formula & symmetry & method & remark & top zone-centre optical mode [cm^-1] \\
\hline
KMgBrCl4 & No. 62 & ML-HSEsol & without LO-TO splitting & 358 \\
SnGe5O12 & P-31m & ML-r2SCAN & without LO-TO splitting & 815 \\